InSeCN [P63mc], interstitial Se; ML-HSE06 (remark: further charges may be stable); E(0/-1) - E_VBM 1.6 eV
SrS₃ [Aea2], nitrogen at the sulfur position; ML-r2SCAN+rVV10 with HSE06 band edges (remark: further charges may be stable); E(0/-1) - E_VBM 1.2 eV
ZnGa₂O₄ [Fd-3m], magnesium at the gallium position; ML-r2SCAN with HSE06 band edges (remark: further charges may be stable); E(0/-1) - E_VBM 0.9 eV
Zn₃Te₂Se [Cc], nickel at the zinc position; ML-HSE06 (remark: further charges may be stable); E(0/-1) - E_VBM 1.2 eV
CaCoH₄ [Cmc2₁], hydrogen monovacancy; ML-DD-RSH-CAM (remark: further charges may be stable); E(0/-1) - E_VBM 2.0 eV
ZrPb₃O₈ [Immm], iron at the lead position; ML-r2SCAN with HSE06 band edges (remark: further charges may be stable); E(0/-1) - E_VBM 1.4 eV
CaSc2S4 [Pnma], Ru on Sc's site; ML-HSE06 (remark: further charges may be stable); E(0/-1) - E_VBM 1.4 eV
Hf₂Se₅ [P2₁/m], magnesium at the hafnium position; ML-r2SCAN+rVV10 with HSE06 band edges (remark: further charges may be stable); E(0/-1) - E_VBM 0.2 eV
MgSnP2 [I-42d], P vacancy; ML-r2SCAN+rVV10 with HSE06 band edges (remark: further charges may be stable); E(0/-1) - E_VBM 1.2 eV
Ca3Cu2Zn2P4 [P-3m1], Cu vacancy; ML-HSE06 (remark: further charges may be stable); E(0/-1) - E_VBM 0.0 eV
GaAsO₄ [P3₁21], silicon at the arsenic position; ML-HSE06 (remark: further charges may be stable); E(0/-1) - E_VBM 1.7 eV
MgZrMoO₆ [P4₂nm], molybdenum monovacancy; ML-r2SCAN with HSE06 band edges (remark: further charges may be stable); E(0/-1) - E_VBM 1.4 eV
CuHg₂TiSe₄ [I-4], nitrogen at the selenium position; ML-r2SCAN+rVV10 with HSE06 band edges (remark: further charges may be stable); E(0/-1) - E_VBM 0.0 eV
CdSiP2 [I-42d], Li on Cd's site; ML-r2SCAN with HSE06 band edges (remark: further charges may be stable); E(0/-1) - E_VBM 0.0 eV
WS2 [P63/mmc], S on W's site; ML-DD-RSH-CAM (remark: further charges may be stable); E(0/-1) - E_VBM 0.9 eV
Cu₂GaAlTe₄ [I-4], magnesium at the gallium position; ML-DD-RSH-CAM (remark: further charges may be stable); E(0/-1) - E_VBM 0.0 eV
MgBe₂AlP₃ [P6₃], antimony at the magnesium position; ML-HSE06 (remark: further charges may be stable); E(0/-1) - E_VBM 1.6 eV
Ba₂GeTe₅Se [P-1], barium antisite on the tellurium site; ML-r2SCAN with HSE06 band edges (remark: further charges may be stable); E(0/-1) - E_VBM 0.7 eV
CaTe₂O₅ [P2₁/c], carbon at the oxygen position; ML-HSE06 (remark: further charges may be stable); E(0/-1) - E_VBM 3.2 eV
Ba₄RhTaO₈ [Cmmm], nitrogen at the oxygen position; ML-r2SCAN with HSE06 band edges (remark: further charges may be stable); E(0/-1) - E_VBM 1.2 eV
BeCdSn₂As₄ [I-4], lithium at the cadmium position; ML-HSE06 (remark: further charges may be stable); E(0/-1) - E_VBM 0.0 eV
Sr₂CaAl₂As₄ [C2/m], strontium monovacancy; ML-r2SCAN+rVV10 with HSE06 band edges (remark: further charges may be stable); E(0/-1) - E_VBM 0.0 eV
Er₂HfS₅ [Pnma], niobium at the hafnium position; ML-HSE06 (remark: further charges may be stable; 4f levels left out); E(0/-1) - E_VBM 1.8 eV
Ag₂HgGeTe₂S₂ [C2], zinc at the mercury position; ML-r2SCAN+rVV10 with HSE06 band edges (remark: further charges may be stable); E(0/-1) - E_VBM 1.1 eV